ML estimates for materials that may not exist:

* a-SiYLaON (31.6 at.% Si, 4.6 at.% Y, 1.9 at.% La, 40.3 at.% O and 21.7 at.% N): ML-r2SCAN (remark: a learned potential made the glass) formation energy per atom -2.32 eV atom⁻¹
* amorphous silicon yttrium aluminum oxide (Si0.69Y0.26Al0.05O1.845): ML-r2SCAN (remark: a learned potential made the glass) formation energy per atom -3.15 eV atom⁻¹
* a-S-Ga-As (11 at.% Ga and 11 at.% As, balance S): ML-r²SCAN+D3 (remark: a learned potential made the glass) formation energy per atom -0.12 eV atom⁻¹
* amorphous aluminum silicon yttrium oxide (Al0.49Si0.34Y0.17O1.67): ML-r2SCAN (remark: a learned potential made the glass) formation energy per atom -3.17 eV atom⁻¹
* a-Si-Se-Ge (30 at.% Se and 5 at.% Ge, balance Si): ML-r²SCAN+D3 (remark: a learned potential made the glass) formation energy per atom -0.25 eV atom⁻¹
* a-TeAlSrON (26.4 at.% Te, 10 at.% Al, 3.6 at.% Sr, 37.2 at.% O and 22.8 at.% N): ML-r2SCAN (remark: a learned potential made the glass) formation energy per atom -1.40 eV atom⁻¹
* amorphous lanthanum magnesium silicon oxide (La0.69Mg0.19Si0.12O1.465): ML-r2SCAN (remark: a learned potential made the glass) formation energy per atom -3.36 eV atom⁻¹
* a-SiTaON (25.8 at.% Si, 8.6 at.% Ta, 50.5 at.% O and 15.1 at.% N): ML-r2SCAN (remark: a learned potential made the glass) formation energy per atom -2.39 eV atom⁻¹
* a-Te-Ga (49 at.% Ga, balance Te): ML-r²SCAN+D3 (remark: a learned potential made the glass) formation energy per atom -0.37 eV atom⁻¹
* amorphous Co57Si43 oxynitride with 40% N: ML-r2SCAN (remark: a learned potential made the glass) formation energy per atom -1.78 eV atom⁻¹
* a-SiMgON (29.1 at.% Si, 9.2 at.% Mg, 50.6 at.% O and 11.1 at.% N): ML-r2SCAN (remark: a learned potential made the glass) formation energy per atom -2.53 eV atom⁻¹
* amorphous Ge57Te43: ML-r²SCAN+D3 (remark: a learned potential made the glass) formation energy per atom 0.07 eV atom⁻¹
* a-SiTaTiON (29.5 at.% Si, 3.7 at.% Ta, 3.7 at.% Ti, 38.5 at.% O and 24.6 at.% N): ML-r2SCAN (remark: a learned potential made the glass) formation energy per atom -2.11 eV atom⁻¹
* a-ScMgSrON (33.7 at.% Sc, 8.9 at.% Mg, 4.2 at.% Sr, 32.5 at.% O and 20.8 at.% N): ML-r2SCAN (remark: a learned potential made the glass) formation energy per atom -2.47 eV atom⁻¹
* amorphous Y54Si32Ta14 oxide: ML-r2SCAN (remark: a learned potential made the glass) formation energy per atom -3.41 eV atom⁻¹
* a-As-S-Te-Sb (25 at.% S, 20 at.% Te and 11 at.% Sb, balance As): ML-r²SCAN+D3 (remark: a learned potential made the glass) formation energy per atom 0.02 eV atom⁻¹
* a-LaSiON (21.4 at.% La, 16.8 at.% Si, 54.4 at.% O and 7.4 at.% N): ML-r2SCAN (remark: a learned potential made the glass) formation energy per atom -3.17 eV atom⁻¹
* a-SiSrYON (21 at.% Si, 9.2 at.% Sr, 8 at.% Y, 58.7 at.% O and 3.1 at.% N): ML-r2SCAN (remark: a learned potential made the glass) formation energy per atom -3.13 eV atom⁻¹
* amorphous Ge15As11Te59Se15: ML-r²SCAN+D3 (remark: a learned potential made the glass) formation energy per atom 0.05 eV atom⁻¹
* a-Te-Si-Ge (15 at.% Si and 5 at.% Ge, balance Te): ML-r²SCAN+D3 (remark: a learned potential made the glass) formation energy per atom 0.07 eV atom⁻¹
* a-Se-Ge-Sb-Ga (20 at.% Ge, 12 at.% Sb and 6 at.% Ga, balance Se): ML-r²SCAN+D3 (remark: a learned potential made the glass) formation energy per atom -0.24 eV atom⁻¹
* a-SiAlON (33.2 at.% Si, 4.1 at.% Al, 42.6 at.% O and 20 at.% N): ML-r2SCAN (remark: a learned potential made the glass) formation energy per atom -2.23 eV atom⁻¹
* amorphous As81Zr19 oxide: ML-r2SCAN (remark: a learned potential made the glass) formation energy per atom -2.12 eV atom⁻¹
* a-S-Si-Ge (8 at.% Si and 6 at.% Ge, balance S): ML-r²SCAN+D3 (remark: a learned potential made the glass) formation energy per atom -0.16 eV atom⁻¹
* a-Ge-S-As (35 at.% S and 22 at.% As, balance Ge): ML-r²SCAN+D3 (remark: a learned potential made the glass) formation energy per atom -0.06 eV atom⁻¹
* a-YSiON (27.2 at.% Y, 12.8 at.% Si, 47.4 at.% O and 12.6 at.% N): ML-r2SCAN (remark: a learned potential made the glass) formation energy per atom -3.08 eV atom⁻¹
* a-Te-Si-Ge-Sb (10 at.% Si, 6 at.% Ge and 5 at.% Sb, balance Te): ML-r²SCAN+D3 (remark: a learned potential made the glass) formation energy per atom 0.06 eV atom⁻¹
* a-Te-As-Se-Si (23 at.% As, 17 at.% Se and 11 at.% Si, balance Te): ML-r²SCAN+D3 (remark: a learned potential made the glass) formation energy per atom 0.01 eV atom⁻¹
* amorphous aluminum silicon scandium strontium oxide (Al0.64Si0.26Sc0.05Sr0.05O1.605): ML-r2SCAN (remark: a learned potential made the glass) formation energy per atom -3.12 eV atom⁻¹
* a-Si-Sc-O (cation ratio Si:Sc = 88:12): ML-r2SCAN (remark: a learned potential made the glass) formation energy per atom -2.99 eV atom⁻¹
* a-Te-Se-Sb-As (26 at.% Se, 22 at.% Sb and 11 at.% As, balance Te): ML-r²SCAN+D3 (remark: a learned potential made the glass) formation energy per atom -0.01 eV atom⁻¹
* a-Se3S: ML-r²SCAN+D3 (remark: a learned potential made the glass) formation energy per atom 0.08 eV atom⁻¹